Rough figures, taken from calculations and perturbed at random.

The approximate hybrid DFT (HSE06) data give the binding energy (positive if they attract) (v_P(-1) + H_i(-1) → v_P–H_i(-2)) for a P vacancy defect adjacent to the H interstitial in zinc-blende gallium monophosphide (remark: v_P–H_i(-2) can rearrange into a lower defect; v_P–H_i can rearrange into a lower defect; v_P can rearrange into a lower defect) as 1.0 eV.
For Sn substituting for Si in plane 3 (site 1, 4 Si neighbors) at the a-Mo0.33Si0.67/Si interface, sample 3, we find the approximate r2SCAN (VASP, relaxed, k points: 4, spin orbit: False) shift of the electron barrier to be -0.21 eV.
The approximate hybrid DFT (HSE06) functional places the metastable transition level above valence band (-1/-2) for interstitial O next to interstitial O in beta-Ga2O3 (C2/m) at about 3.1 eV.
The short answer is that the approximate DFT (r2SCAN) binding energy (positive if they attract) (O_As(0) + Si_Al(+1) → O_As–Si_Al(+1)) for O on As's site next to Si on Al's site in zinc-blende AlAs (F-43m) is about 0.59 eV.
For reference, the approximate r2SCAN (VASP, relaxed) shift of the electron barrier for In for Si in plane 3 (site 2, with 4 Si as neighbours) at a contact of amorphous Ti0.50Si0.50 on Si, sample 26 is 0.18 eV.
